Estimates for ideal, clean interfaces

Crystal	Method	Remark	Result
InP (100)/LaYO₃ (100)	ML-r2SCAN+rVV10	-	interface separation energy 1.02 J m⁻²
TaSi₂ (10-10)/Sn (100)	ML-r2SCAN+rVV10	-	interface separation energy 2.06 J m⁻²
NbGa₃ (001)/SrNbO₃ (101)	ML-r2SCAN+rVV10	-	interface separation energy 1.95 J m⁻²
VIr₃ (100)/BaNb₇O₉ (001)	ML-r2SCAN+rVV10	-	interface separation energy 2.07 J m⁻²
Co₂MnSi (211)/Ru (0001)	ML-r2SCAN+rVV10	-	interface separation energy 4.59 J m⁻²
PtCoO₂ (01-12)/Ag₂SeO₄ (011)	ML-r2SCAN+rVV10	this method failed a lab check: work of separation	interface separation energy 1.16 J m⁻²
Cu (100)/SrZn₂As₂ (10-11)	ML-r2SCAN+rVV10	this method failed a lab check: work of separation	interface separation energy 1.44 J m⁻²
PrB₆ (111)/Ti₂GaC (0001)	ML-r2SCAN+rVV10	-	interface separation energy 3.89 J m⁻²
Ti-terminated 211 MAX-type Ti₂AlN (0001) covered by Ag (001)	ML-r2SCAN+rVV10	this method has passed no lab check, and failed one on pairs that react	work of interfacial separation per unit area 3.3 J m⁻²
ScSe (100)/AlGaAs₂ (001) [zincblende (100)]	ML-r2SCAN+rVV10	this method failed a lab check: work of separation	interface separation energy 1.17 J m⁻²
NbGa₃ (101)/KBr (100)	ML-r2SCAN+rVV10	this method failed a lab check: work of separation	interface separation energy 0.37 J m⁻²
Sc₂C (0001)/BaCu₂O₂ (001)	ML-r2SCAN+rVV10	this method failed a lab check: work of separation	interface separation energy 2.51 J m⁻²
CoGe (100)/ferroelectric orthorhombic ZrO₂ (100)	ML-r2SCAN+rVV10	this method failed a lab check: work of separation	interface separation energy 1.03 J m⁻²
ThRh₃ (100)/Ni₃Si (111)	ML-r2SCAN+rVV10	-	interface separation energy 4.34 J m⁻²
Ni (100)/InF₃ (0001)	ML-r2SCAN+rVV10	this method failed a lab check: work of separation	interface separation energy 1.04 J m⁻²
Os (0001)/AuSn (10-11)	ML-r2SCAN+rVV10	-	interface separation energy 3.01 J m⁻²
hexagonal NbN (10-10)/ZrRh₃ (111)	ML-r2SCAN+rVV10	-	interface separation energy 2.97 J m⁻²
YZn (110)/YGe₃ (010)	ML-r2SCAN+rVV10	-	interface separation energy 2.72 J m⁻²
wolframite-type InTaO₄ (−111) covered by CuAu (101)	ML-r2SCAN+rVV10	this method failed a lab check: a work of adhesion's change between two substrates	work of interfacial separation per unit area 0.96 J m⁻²
RbSmSe₂ (0001)/RbLuO₂ (0001)	ML-r2SCAN+rVV10	-	interface separation energy 0.48 J m⁻²
bcc W (111)/YSi (010)	ML-r2SCAN+rVV10	-	interface separation energy 3.57 J m⁻²
AlTi₄N₃ (0001)/Ru (10-10)	ML-r2SCAN+rVV10	-	interface separation energy 6.18 J m⁻²
VFeSb (100)/Ba₂MgWO₆ (100)	ML-r2SCAN+rVV10	-	interface separation energy 2 J m⁻²
R-3 YI3(0001) on Pnnm Bi2O2S(110)	ML-r2SCAN+rVV10	-	interface separation energy 0.21 J m⁻²
Im-3m Na(110) on F-43m BN(110)	ML-r2SCAN+rVV10	this method failed a lab check: work of separation	interface separation energy 0.99 J m⁻²
TaSb₂ (20-1)/Pd₄S (110)	ML-r2SCAN+rVV10	-	interface separation energy 2.85 J m⁻²
V₂GaC (10-10)/Pt₂Si (112)	ML-r2SCAN+rVV10	-	interface separation energy 2.14 J m⁻²
Ti₄O₅ (100)/TaAs₂ (10-1)	ML-r2SCAN+rVV10	-	interface separation energy 2.09 J m⁻²
Ta₂Si (211)/RuB₂ (001)	ML-r2SCAN+rVV10	-	interface separation energy 4.55 J m⁻²
Ag (100)/TaN (10-10) [P-6m2]	ML-r2SCAN+rVV10	-	interface separation energy 1.68 J m⁻²
Fm-3m ThO2(110) on Fd-3m CoAl2O4(110)	ML-r2SCAN+rVV10	-	interface separation energy 1.76 J m⁻²
Nb (110)/LaRh (001)	ML-r2SCAN+rVV10	-	interface separation energy 2.9 J m⁻²